Machine-learning estimates, not calculations

ML-estimated r2SCAN predicts that Si migration by the interstitial mechanism in WS2 [P63/mmc] (bulk 2H, charge 0) has a migration barrier of 0.83 eV.
surrogate r2SCAN gives B migration by the interstitial mechanism in Sc2O3 [Ia-3] (bixbyite, charge +1) a migration barrier of 1.36 eV.
surrogate HSE06 gives Sn migration by the interstitial mechanism in SiC [P63mc] (4H, charge +4) a migration barrier of 3.6 eV.
surrogate HSE06 gives Va_{O}-mediated Se_{O} diffusion in rutile germania (net charge 0) a migration barrier of 3.82 eV.
ML-estimated r2SCAN gives diffusion of interstitial Si in corundum aluminum oxide (doubly positive) a migration barrier of 2.61 eV.
surrogate r2SCAN gives Va_{N}-mediated Li_{N} diffusion in WC-type tantalum mononitride a migration barrier of 3.98 eV.
ML-predicted HSE06 gives K migration by the vacancy mechanism in BAs [F-43m] (zinc-blende, on B's site, paired with a vacancy of B, charge +1) a migration barrier of 3.67 eV.
surrogate r2SCAN gives diffusion of interstitial Sn in monoclinic zirconium dioxide (doubly positive) a migration barrier of 2.28 eV.
ML-HSE06 predicts that diffusion of interstitial Cr in GaN (gallium(III) nitride) (net charge +4) has a migration barrier of 1.87 eV.
surrogate r2SCAN gives Va_{C}-mediated Zn_{C} diffusion in rocksalt tantalum monocarbide a migration barrier of 4.05 eV.
ML-estimated r2SCAN gives Ge migration by the vacancy mechanism in CaF2 [Fm-3m] (fluorite-type, on Ca's site, paired with a vacancy of Ca, charge -2) a migration barrier of 1.75 eV.
ML-predicted r2SCAN predicts that diffusion of interstitial vanadium in ordered zincblende Si₀.₅Ge₀.₅ (doubly positive) has a migration barrier of 1.48 eV.
surrogate r2SCAN gives W migration by the interstitial mechanism in LiTaO3 [R3c] (rhombohedral, charge +2) a migration barrier of 2.29 eV.
surrogate r2SCAN predicts that diffusion of interstitial N in garnet Y₃Al₅O₁₂ (triply negative) has a migration barrier of 1.45 eV.
ML-predicted HSE06 gives diffusion of interstitial Cr in rhombohedral LAO (doubly positive) a migration barrier of 1.72 eV.
ML-estimated HSE06 predicts that Va_{P}-mediated N_{P} diffusion in GaP (gallium(III) phosphide) (triply positive) has a migration barrier of 2.33 eV.